These calculated values have been blurred a little, so none is exact.

In the approximate r²SCAN description of carbon on the oxygen site paired with an interstitial potassium atom in quartz (SiO2) (P3_221), the binding energy (positive if they attract) (C_O(0) + K_i(+1) → C_O–K_i(+1)) is about 0.2 eV.
The approximate r²SCAN prediction for the binding energy (positive if they attract) (Si_Hf(+1) + Ta_Hf(+1) → Si_Hf–Ta_Hf(+2)) of silicon on the hafnium site paired with tantalum on the hafnium site in HfZrO4 (Pc, ordered alloy) is 0.06 eV.
As for oxygen on the phosphorus site paired with zinc on the gallium site in 3C-GaP, the binding energy (positive if they attract) (Fermi level at the valence band's top) with approximate HSE comes out at 0.44 eV.
According to approximate HSE, the binding energy (positive if they attract) (Fermi level at the valence band's top) for beryllium on the silicon site paired with phosphorus on the carbon site in 4H-SiC (P6_3mc) equals 0.63 eV.
Our approximate HSE estimate of the binding energy (positive if they attract) (Fermi level at mid-gap) for Al on Ga's site next to Li on Ga's site in beta-Ga2O3 (C2/m) is about -0.29 eV.
For chlorine on the oxygen site paired with an oxygen vacancy in alpha-Al2O3 (R-3c) (remark: the host may rearrange around Cl_O–v_O(-2); a lower state of Cl_O–v_O(-2) may be missing; the host may rearrange around Cl_O(-1)), the binding energy (positive if they attract) (Fermi level at the conduction band's bottom) at the approximate HSE level of theory is about 1.94 eV.
For a beryllium–oxygen divacancy in wurtzite BeO (remark: v_Be–v_O(-4) is lower with its parts further apart; v_Be–v_O(-4) may not be converged), the binding energy (positive if they attract) (v_Be(-2) + v_O(-2) → v_Be–v_O(-4)) at the approximate r²SCAN level of theory is about -1.99 eV.
For a system consisting of calcium on the zirconium site paired with lanthanum on the zirconium site in monoclinic ZrO2 (P2_1/c) (remark: the host may rearrange around Ca_Zr–La_Zr(0); the host may rearrange around Ca_Zr(0)), the approximate r²SCAN binding energy (positive if they attract) (Ca_Zr(0) + La_Zr(0) → Ca_Zr–La_Zr(0)) is about 0.49 eV.
With exchange and correlation described by approximate HSE, the binding energy (positive if they attract) (F_O(+1) + v_O(0) → F_O–v_O(+1)) for fluorine on the oxygen site paired with an oxygen vacancy in alpha-Al2O3 is about -0.26 eV.
With exchange and correlation described by approximate PBE0, the binding energy (positive if they attract) (Ta_Zr(+1) + v_O(+1) → Ta_Zr–v_O(+2)) for tantalum on the zirconium site paired with an oxygen vacancy in monoclinic ZrO2 (P2_1/c) is -0.13 eV.
Property: binding energy (positive if they attract) (Hf_Al(-1) + v_O(-1) → Hf_Al–v_O(-2)); system: Hf on Al's site next to a vacancy of O in α-Al2O3 (R-3c); approximate HSE value: about 2.9 eV.
If approximate r²SCAN is used for a substitutional oxygen impurity paired with a substitutional sulfur impurity in C (Fd-3m) (remark: O_C–S_C(0) has rearranged away from the named sites), the resulting binding energy (positive if they attract) (O_C(0) + S_C(0) → O_C–S_C(0)) is about 5.89 eV.
Q: What is the approximate PBE0 binding energy (positive if they attract) (Nb_Sn(+1) + Zn_Sn(-2) → Nb_Sn–Zn_Sn(-1)) for niobium on the tin site paired with zinc on the tin site in tetragonal rutile SnO2? A: 1.4 eV.
Checked the approximate HSE binding energy (positive if they attract) (Lu_Hf(0) + Li_i(+1) → Lu_Hf–Li_i(+1)) for Lu on Hf's site next to interstitial Li in monoclinic HfO2 (P21/c) and got about 0.17 eV.
The entry for germanium on the aluminum site paired with silicon on the aluminum site in wurtzite AlN (P6_3mc) records the approximate HSE binding energy (positive if they attract) (Ge_Al(+1) + Si_Al(+1) → Ge_Al–Si_Al(+2)) as about -0.51 eV.
Our approximate r²SCAN estimate of the binding energy (positive if they attract) (Mg_B(-1) + H_i(+1) → Mg_B–H_i(0)) for magnesium on the boron site paired with an interstitial hydrogen atom in BN (F-43m) is 1.87 eV.
We report the approximate HSE binding energy (positive if they attract) (v_Cd(0) + v_Te(+2) → v_Cd–v_Te(+2)) for a vacancy of Cd next to a vacancy of Te in zinc-blende CdTe (F-43m) as about 0.77 eV.
Going by approximate HSE, the binding energy (positive if they attract) (Fermi level at mid-gap) for Ge on Si's site next to interstitial F in diamond cubic Si (Fd-3m) should be 0.0 eV.
